Estimates for ideal, clean interfaces

estimated r2SCAN+rVV10 run on Fm-3m MgSe(100) on Fdd2 Sr3P4(110) finished: work of separation = 0.53 J/m²
estimated r2SCAN+rVV10 run on MgF2(101) covered by CoAl(110) (remark: this method failed a lab check: a work of adhesion's change between two substrates) finished: work of separation = 0.6 J/m²
estimated r2SCAN+rVV10 run on orthorhombic YSi(010) on top of C40 NbGe2(0001) finished: work of separation = 2.52 J/m²
estimated r2SCAN+rVV10 run on P-62m TaN(11-20) on Fm-3m Ca(110) finished: work of separation = 2.06 J/m²
estimated r2SCAN+rVV10 run on cubic MgAu(100) on top of cubic LaMg2(110) finished: work of separation = 2.54 J/m²
estimated r2SCAN+rVV10 run on orthorhombic YGe(001) on top of cubic Cu3NbSe4(110) (remark: this method failed a lab check: work of separation) finished: work of separation = 1.33 J/m²
estimated r2SCAN+rVV10 run on tetragonal MoSi2(110) on top of body-centered tetragonal In(101) finished: work of separation = 1.68 J/m²
estimated r2SCAN+rVV10 run on perovskite Ti3AlC(100) on top of TaN(11-20) (P-62m) finished: work of separation = 3.95 J/m²
estimated r2SCAN+rVV10 run on antifluorite Rh2P(100) on top of trigonal La2O2S(01-11) (remark: this method failed a lab check: work of separation) finished: work of separation = 1.79 J/m²
estimated r2SCAN+rVV10 run on P63/mmc BN(0001) on P-3m1 SnS2(0001) finished: work of separation = 0.31 J/m²
estimated r2SCAN+rVV10 run on B-terminated VB2(0001) covered by Cr(110) (remark: this method has passed no lab check, and failed one on pairs that react) finished: work of separation = 5.26 J/m²
estimated r2SCAN+rVV10 run on Fm-3m HfB12(110) on F-43m InAs(110) (remark: this method failed a lab check: work of separation) finished: work of separation = 1.93 J/m²
estimated r2SCAN+rVV10 run on Pnnm CrB4(101) on I213 Hg3S2Cl2(100) (remark: this method failed a lab check: work of separation) finished: work of separation = 1.28 J/m²
estimated r2SCAN+rVV10 run on P4/mmm TiAlN2(001) [rock salt (100)] on R-3m Sr2NBr(10-14) (remark: this method failed a lab check: work of separation) finished: work of separation = 1.19 J/m²
estimated r2SCAN+rVV10 run on CoAl(110) on ReO3(110) (rhenium trioxide structure) (remark: this method has passed no lab check, and failed one on pairs that react) finished: work of separation = 1.26 J/m²
estimated r2SCAN+rVV10 run on P6/mmm TiB2(10-12) on P4/mmm MnPt(110) finished: work of separation = 3.96 J/m²
estimated r2SCAN+rVV10 run on hexagonal Cd(10-10) on top of orthorhombic perovskite NaMgF3(001) (remark: this method failed a lab check: work of separation) finished: work of separation = 0.34 J/m²
estimated r2SCAN+rVV10 run on hexagonal AuSn(0001) on top of cubic CdSe(111)A (remark: this method failed a lab check: work of separation) finished: work of separation = 1.18 J/m²
estimated r2SCAN+rVV10 run on R-3m RbLuO2(10-14) on R-3m RbTbSe2(10-14) finished: work of separation = 0.65 J/m²
estimated r2SCAN+rVV10 run on cubic CdTe(110) on top of rhombohedral RbLaO2(10-14) finished: work of separation = 0.48 J/m²
estimated r2SCAN+rVV10 run on perovskite YScO3(001) on top of cubic KZnF3(110) finished: work of separation = 2.29 J/m²
estimated r2SCAN+rVV10 run on tetragonal ZrAl3(001) on top of cubic TlBr(110) (remark: this method failed a lab check: work of separation) finished: work of separation = 0.59 J/m²
estimated r2SCAN+rVV10 run on hexagonal Ti2GaC(0001) on top of δ-NbN(100) finished: work of separation = 3.7 J/m²
estimated r2SCAN+rVV10 run on D03 Fe3Al(110) on top of orthorhombic PdGe(111) finished: work of separation = 3.1 J/m²
estimated r2SCAN+rVV10 run on tetragonal CuBSe2(110) on top of orthorhombic Sr3Sn2O7(100) finished: work of separation = 0.37 J/m²
estimated r2SCAN+rVV10 run on cubic YbHg(100) on top of 4H SiC(11-20) (remark: this method failed a lab check: work of separation) finished: work of separation = 2.8 J/m²
estimated r2SCAN+rVV10 run on TiO2(100) (P42/mnm) on top of tetragonal PrOI(001) finished: work of separation = 0.22 J/m²
estimated r2SCAN+rVV10 run on P-6m2 WN(10-12) on P63/mmc SrAgP(10-12) (remark: this method failed a lab check: work of separation) finished: work of separation = 2.73 J/m²
estimated r2SCAN+rVV10 run on bcc Cr(100) on top of anti-bixbyite Mg3P2(110) (remark: this method failed a lab check: work of separation) finished: work of separation = 1.58 J/m²
estimated r2SCAN+rVV10 run on Mn5Si3-type Y5Si3(0001) on top of hexagonal NbB2(0001) finished: work of separation = 3.76 J/m²
estimated r2SCAN+rVV10 run on P4/mmm BaNb7O9(001) on P6/mmm CoSn(10-10) finished: work of separation = 1.26 J/m²
estimated r2SCAN+rVV10 run on TiSi2(001) (Fddd) on top of hexagonal Mg(10-10) finished: work of separation = 1.69 J/m²